Predictions of a model fitted to DFT (not calculations).

[ML-r2SCAN+rVV10 with HSE06 band edges] fcc copper(111)/tetragonal KInTe2(100) stack (remark: this method failed a lab check): electron injection barrier = 0.1 eV
[ML-r2SCAN+rVV10 with HSE06 band edges] cubic V3Sn(100)/trigonal CaCd2P2(0001) stack (remark: this method failed a lab check): electron injection barrier = 0.8 eV
[ML-r2SCAN+rVV10 with HSE06 band edges] fcc actinium(100)/orthorhombic zirconium(IV) nitride (100) stack (remark: this method failed a lab check): electron injection barrier = 0.2 eV
[ML-r2SCAN+rVV10 with HSE06 band edges] fcc platinum(100)/tetragonal silver indium sulfide (101) stack (remark: this method failed a lab check): electron injection barrier = 0.3 eV
[ML-r2SCAN+rVV10 with HSE06 band edges] C15 ZrW2(111)/cubic aluminum arsenide (110) stack (remark: this method failed a lab check): electron injection barrier = 0.7 eV
[ML-r2SCAN+rVV10 with HSE06 band edges] C15 ScNi2(111)/chalcopyrite zinc tin antimonide (110) stack (remark: this method failed a lab check): electron injection barrier = 0.2 eV
[ML-r2SCAN+rVV10 with HSE06 band edges] C15 YPt2(100)/cubic copper niobium selenide (110) stack (remark: this method failed a lab check): electron injection barrier = 0.8 eV
[ML-r2SCAN+rVV10 with HSE06 band edges] tetragonal NbPd3(101)/hexagonal scandium oxysulfide (0001) stack (remark: this method failed a lab check): electron injection barrier = 0.8 eV
[ML-r2SCAN+rVV10 with HSE06 band edges] hexagonal thulium(0001)/cubic germanium telluride (100) stack (remark: this method failed a lab check; 4f levels left out): electron injection barrier = 0.3 eV
[ML-r2SCAN+rVV10 with HSE06 band edges] Pmmn Cu3Al(001) on F-43m AlAs(110) (remark: this method failed a lab check): electron injection barrier = 0.8 eV
[ML-r2SCAN+rVV10 with HSE06 band edges] I4/mmm Pt2Si(100) on F-43m GaN(100) (remark: this method failed a lab check): electron injection barrier = 1.1 eV
[ML-r2SCAN+rVV10 with HSE06 band edges] Cmcm HfGe2(010) on Cmc21 Rb2Se3(110) (remark: this method failed a lab check): electron injection barrier = 0.7 eV
[ML-r2SCAN+rVV10 with HSE06 band edges] fcc rhodium(100)/rhombohedral SrNiF6(11-20) stack (remark: this method failed a lab check): electron injection barrier = 0.4 eV
[ML-r2SCAN+rVV10 with HSE06 band edges] tetragonal titanium trialuminide (001)/cubic chromium nitride (100) stack (remark: this method failed a lab check): electron injection barrier = 0.4 eV
[ML-r2SCAN+rVV10 with HSE06 band edges] fcc gold(111)/orthorhombic BaAu2P4(001) stack (remark: this method failed a lab check): electron injection barrier = 0.5 eV
[ML-r2SCAN+rVV10 with HSE06 band edges] Pm-3m LaPb3(100) on P-3m1 Ba3MgNb2O9(0001) (remark: this method failed a lab check): electron injection barrier = 0.2 eV